compound; symmetry; theory; estimated band-gap energy [eV]
Y4Sc2Co3Re9; C2; ML-r²SCAN; 0.00